Estimated by a model fitted to DFT

crystal	space group	case	functional	remark	(0/2-) CTL above the VBM [eV]
monoclinic HfO2	P21/c	I on O's site next to In on Hf's site	ML-HSE06	shallow levels aren't counted	5.22